At the ML-r2SCAN+rVV10 with HSE06 band edges level, the cubic HfO₂ (110)/aragonite-type LaBO₃ (011) interface shows a valence-band offset (HfO₂ minus LaBO₃) of 0.87 eV. According to ML-r2SCAN+rVV10 with HSE06 band edges, the orthorhombic AlGaN₂ (100) [wurtzite (11-20)]/rhombohedral Bi₂Se₃ (0001) interface has a valence-band offset (AlGaN₂ minus Bi₂Se₃) of -0.47 eV. According to ML-r2SCAN+rVV10 with HSE06 band edges, the GaSe (0001) [P6₃/mmc]/trigonal CdAs₂O₆ (101̄2) interface has a valence-band offset (GaSe minus CdAs₂O₆) of 3.61 eV. At the ML-r2SCAN+rVV10 with HSE06 band edges level, the cubic PbTe (110)/orthorhombic BaTiO₃ (010) interface shows a valence-band offset (PbTe minus BaTiO₃) of 2.65 eV. At the ML-r2SCAN+rVV10 with HSE06 band edges level, P3221 SiO2(10-10) on P63/mmc AgAlO2(11-20) shows a valence-band offset (SiO₂ minus AgAlO₂) of -1.95 eV. According to ML-r2SCAN+rVV10 with HSE06 band edges, F-43m InAs(110) on P-31m CdAs2O6(10-10) has a valence-band offset (InAs minus CdAs₂O₆) of 3.44 eV. According to ML-r2SCAN+rVV10 with HSE06 band edges, P-3m1 Nd2O2S(0001) on I4/mmm Ca4Sb2O(001) (remark: 4f levels left out) has a valence-band offset (Nd₂O₂S minus Ca₄Sb₂O) of -2.61 eV. According to ML-r2SCAN+rVV10 with HSE06 band edges, Fm-3m Xe(110) on I-42d CuGaS2(101) has a valence-band offset (Xe minus CuGaS₂) of -2.50 eV. At the ML-r2SCAN+rVV10 with HSE06 band edges level, the monoclinic Bi₂In₄S₉ (100)/tetragonal Sr₃SiO₅ (101) interface shows a valence-band offset (Bi₂In₄S₉ minus Sr₃SiO₅) of 0.36 eV. At the ML-r2SCAN+rVV10 with HSE06 band edges level, the post-perovskite CaPtO₃ (011)/SiC (110) [F4̄3m] interface shows a valence-band offset (CaPtO₃ minus SiC) of -0.16 eV. At the ML-r2SCAN+rVV10 with HSE06 band edges level, P-3m1 BaMg2P2(0001) on F-43m InP(110) shows a valence-band offset (BaMg₂P₂ minus InP) of -0.19 eV. According to ML-r2SCAN+rVV10 with HSE06 band edges, the tetragonal GeO₂ (100)/tetragonal NiF₂ (100) interface has a valence-band offset (GeO₂ minus NiF₂) of 0.22 eV.